Values estimated by a neural network for known or invented materials (not first-principles results)

Calculations on amorphous Mg59Si41 oxynitride with 6% N with ML-DFT-r2SCAN (remark: a learned potential made the glass) yield a formation energy per atom of -2.8 eV/atom. With ML-r2SCAN+rVV10 with HSE06 band edges, we obtain for tetragonal SnO (001) on a rhombohedral RbSmO₂ (10-14) substrate (remark: 4f levels left out) a band offset VBM(SnO) − VBM(RbSmO₂) of 0.9 eV. With ML-r2SCAN with HSE06 band edges, we obtain for the interface between CuAl and H-terminated diamond (111) (remark: this method failed a lab check) a Schottky barrier to the conduction band of 4.8 eV. Calculations on Gd₂UZrO₈ [Pmm2, No. 25] with ML-DFT-HSE06 yield a predicted bandgap of 3.1 eV.